A fitted model's guesses (not simulated directly)

Compound  Symmetry  Functional  Elastic stiffness C66 [GPa]
C5H9Cl2O3V  C2/c  ML-r2SCAN+rVV10  6.7
Al1 In2 Y8  Pmm2  ML-r2SCAN  37.1
Ba1 Cu7 K3 Te6  C2/m  ML-r2SCAN  18.4
Ag1 Ge1 Ti2  P4/mmm  ML-r2SCAN  62.8
Cu2 Zn1  Cmcm  ML-r2SCAN  70.8
La2Y3IrPtAu  C2  ML-r2SCAN  24.4
Au1 Ca1 Ge2 Ni1  I-4m2  ML-r2SCAN  20.1
Rh2P  Pm  ML-r2SCAN  82.9
BaZn3O2F4  P42/nmc  ML-r2SCAN  42.0
Sc1 Zr1  Cmcm  ML-r2SCAN  38.5
In1 La2 O7 Ta1  Cmcm  ML-r2SCAN  70.5
Pd1 Sn2 Zr1  P4/mmm  ML-r2SCAN  49.7
Bi1 Ni2 Pt1  P4/mmm  ML-r2SCAN  45.4
Ge1 La3 Ru2  P4/mmm  ML-r2SCAN  22.0
Co1 Ga2 Ti3  Cmmm  ML-r2SCAN  54.3
Ba2 Ni2 Sn1  C2/c  ML-r2SCAN  19.4
Al6 Ba10 In6 Sn1 Ta1  Immm  ML-r2SCAN  20.3
Li2 Na4 O5  Fddd  ML-r2SCAN+U  33.4
Mg2 N4 Ta1 Y1  P2/m  ML-r2SCAN  139.5
SnCl2  P41212  ML-r2SCAN  9.7
Ag9 Ca2 Hf4 Pt9  P4/mmm  ML-r2SCAN  64.4
monocalcium gallate  Cccm  ML-r2SCAN  46.3
Au1 Nb4 Pt1  C2/m  ML-r2SCAN+rVV10  81.2
Bi1 Cl6 Co1  P-1  ML-r2SCAN+U  9.1
CaMg5Sn2  Immm  ML-r2SCAN  27.3
CaMnFeAsN  P2  ML-r2SCAN  49.5
Lu1 N6 Ti4  Cmcm  ML-r2SCAN  175.1
CaYPd2Ga4  F222  ML-r2SCAN  43.5
Y2AgNi2  P-4m2  ML-r2SCAN  33.8
lanthanum(III) phosphate  I41/a  ML-r2SCAN  57.1
Ba2 Mg1 Pd2 Zn1  Ibam  ML-r2SCAN  14.6
Ge2 Pt4 Sc1 Y1  Amm2  ML-r2SCAN  81.0